# Machine-learning estimates for real and hypothetical materials

compound, space group, case, theory, remark, result
amorphous In44Zn32Y18Ga6 oxide, -, -, ML-r2SCAN+rVV10, a learned potential made the glass, elastic modulus 104 GPa
"crystalline Ir3Ni/Al2O3 gate stack, interfacial oxygen 7 nm⁻²", -, -, ML-r²SCAN, a learned potential made the glass, unrelaxed work of adhesion 1.34 J/m2
TiSb on 4H-SiC(0001), -, -, ML-r2SCAN with HSE06 band edges, this method failed a lab check, Schottky barrier height for electrons 0.97 eV
single-layer SnSe2 on a TiS2 electrode, -, -, ML-r2SCAN+rVV10 with HSE06 band edges, this method failed a lab check, Schottky barrier height for electrons 0.75 eV
cubic GaN(111)B/Rh2O3(100) interface, -, -, ML-r2SCAN+rVV10 with HSE06 band edges, -, valence band discontinuity ΔEv (positive if higher in the film) -0.11 eV
Sr4Cd3ZnHf8O24, Pm, -, ML-r²SCAN, -, shear modulus 87 GPa
ordered Hg0.5Zn0.5As2, C2, -, ML-r2SCAN+rVV10, -, predicted band gap 0.61 eV
TaP2H11C8N8O, P-1, -, ML-r2SCAN+rVV10, -, electron effective mass 7.9 m_0
single-layer BiOCl on a CuZn(110) electrode, -, -, ML-r2SCAN+rVV10, -, rigid work of separation 0.29 J/m2
Na3Ga5O9, C2/c, (010) surface, ML-r2SCAN+rVV10, -, ionization energy 5.76 eV
single-layer ZrS2 on a Cr(110) electrode, -, -, ML-r2SCAN+rVV10 with HSE06 band edges, this method failed a lab check, Schottky barrier height for electrons 0.65 eV
LaScTeO6, P-31c, "(10-12) slab, from the bulk band edges", ML-HSE06, -, ionization energy 8.15 eV
La11ZnFe3Si8, P3_221, (11-21) slab, ML-RPBE, -, adsorption energy of atomic oxygen at the GGA-RPBE level -2.60 eV
"Si-Hf-O-N glass (cation ratio Si:Hf = 71:29, N/(N+O) = 0.91)", -, -, ML-r2SCAN+rVV10, a learned potential made the glass, elastic modulus 204 GPa
GaRhF6, C2/m, -, ML-r2SCAN+rVV10, -, hole effective mass 8.6 m_0
film of In(101) on BaSO4(001), -, -, ML-r2SCAN+rVV10 with HSE06 band edges, -, Schottky barrier height for electrons 3.70 eV
Cs2PbSn2Se4, C2/m, -, ML-HSE06, -, predicted band gap 1.16 eV
LiNi2O(PO4), I4_1md, -, ML-HSE06, -, predicted band gap 4.55 eV
ZnAl4Se5, Cmcm, -, ML-HSE06+D3, -, predicted band gap 1.99 eV
Si0.9Ge0.1O2 on top of SiGe, -, -, ML-r2SCAN with hybrid band edges, a learned potential made the glass; this method failed a lab check, electron tunneling barrier 3.21 eV
CaSnAs2, I-42d, -, an ML model of an optimally tuned hybrid with spin-orbit coupling, -, predicted band gap 1.50 eV
BaLa2Te4, P4_2/mnm, -, ML-r²SCAN, -, "average lattice thermal conductivity κL at 300 K without isotope scattering (Boltzmann transport equation, r2SCAN) 1.10 W/(m·K)"
"B-Al-Zr-Si-O-N glass (cation ratio B:Al:Zr:Si = 50:24:21:5, N/(N+O) = 0.38)", -, -, ML-r2SCAN with HSE06's shift, a learned potential made the glass; this method failed a lab check, predicted Tauc optical gap 3.99 eV
NaTa0.25Nb0.75O3/Sr0.5Pb0.5ZrO3 on a (001) CaSnO3 substrate, -, -, an ML model of a dielectric-dependent hybrid+SOC, this method failed a lab check, valence band discontinuity ΔEv (positive if higher in the first layer) -1.04 eV